Estimates, from a fitted model

Columns: ML-estimated bandgap [eV]; ML-estimated low-frequency dielectric constant; ML-estimated formation enthalpy [eV atom⁻¹]
MgYbCsTe3 [#63] = 1.74 10.8 -1.4
CoS0.99Se0.01O4 = 4.10 7.3 -1.5
Rb2Sn0.99Sb0.01ZnSe4 = 2.22 8.6 -1.0
Mo3MgGd2Ca2O13 = 1.71 14.5 -2.9
Eu7SbAu2S2O13 = 1.59 15.8 -2.6
CsCe1.99Fe0.01CuSe4 = 1.53 12.6 -1.8
KBa2I3O10 = 4.05 8.9 -1.5
AgRb3Br4 = 4.07 6.1 -1.7
Cd4SiS5.94Al0.06 = 2.81 10.0 -0.80
SrY6O10 = 5.96 15.9 -3.8
Sn0.6Al0.4O2 [P42/mnm] = 4.43 11.5 -2.4
CsGdRu2O6 = 0.51 24.7 -2.0
B0.895Sn0.105 = 1.45 14.1 0.02
Sn0.11Fe0.89Se = 0.67 17.4 -0.37
La0.05BaY0.95AgSe3 = 2.16 14.2 -1.8
RhNi2LaO5 = 1.33 14.6 -1.9